Estimates from a network trained on simulations

crystal  functional  remark  Schottky barrier Φn [eV]
RhIn on InGaAs2(001)  ML-r2SCAN with HSE06 band edges  this method failed a lab check  0.00